These calculated values have been blurred a little, so none is exact

approximate HSE06 run on m-HfO2, (N_i + S_O) complex (remark: S_O–N_i(+5) can rearrange into a lower defect; S_O–N_i(+5) may not be converged; S_O–N_i(+3) can rearrange into a lower defect; S_O–N_i can rearrange into a lower defect; a level of S_O–N_i may be missing) finished: transition level above valence band (+5/+3) = 1.53 eV
approximate HSE06 run on 4H-SiC, (N_i + Ti_Si) complex (remark: Ti_Si–N_i can rearrange into a lower defect) finished: transition level below conduction band (+1/0) = 2.82 eV